Learned estimates of DFT results for known or invented materials:

ML-HSE06 with spin–orbit coupling run on In0.1875Ga0.8125P/InP heterojunction, pseudomorphic on In0.0625Ga0.9375P(001) (remark: this method failed a lab check) finished: valence band offset (first layer relative to the second layer) = -0.32 eV
ML-r2SCAN meta-GGA run on Y2In9Fe13Co3Sn(11-20) slab (P3m1, No. 156) finished: specific surface energy = 1.32 J/m2